| formula | method | remark | n-type Schottky barrier [eV] |
|---|---|---|---|
| Cmcm CaAg(001) on Cmce PrOS(110) | ML-r²SCAN+rVV10 with HSE06 band edges | this method failed a lab check; 4f levels left out | 0.7 |
| tetragonal V3B2 (100) deposited on rhombohedral ZnSnF6 (01-12) | ML-r²SCAN+rVV10 with HSE06 band edges | this method failed a lab check | 0.4 |
| rock-salt ThP (100) deposited on anti-Ruddlesden-Popper Ca4P2O (001) | ML-r²SCAN+rVV10 with HSE06 band edges | this method failed a lab check | 0.3 |
| tetragonal V3B2 (100) deposited on cubic Rb2Se (110) | ML-r²SCAN+rVV10 with HSE06 band edges | this method failed a lab check | 0.2 |
| α-Al (111) deposited on trigonal GeO2 (10-11) | ML-r²SCAN+rVV10 with HSE06 band edges | this method failed a lab check | 0.4 |
| fcc Pd (110) deposited on tetragonal CdZnTe2 (001) [zincblende (100)] | ML-r²SCAN+rVV10 with HSE06 band edges | this method failed a lab check | 1.0 |
| cubic PtAl (110) deposited on trigonal Te (10-10) | ML-r²SCAN+rVV10 with HSE06 band edges | this method failed a lab check | 0.3 |
| rhombohedral Ti2O3 (01-12) deposited on rhombohedral CdCl2 (0001) | ML-r²SCAN+rVV10 with HSE06 band edges | this method failed a lab check | 0.0 |